Machine-learning estimates, not calculations

## Pt2Si3(10-10) (P6_3/mmc) on top of Li3N(11-20) (P6/mmm)
surrogate r2SCAN+rVV10 results
remark: this method failed a lab check: work of separation
work of separation: 2.6 J m⁻²

## Pmc21 AlGaN2(100) [wurtzite (11-20)] on Pm-3m CsCl(100)
surrogate r2SCAN+rVV10 results
work of separation: 0.5 J m⁻²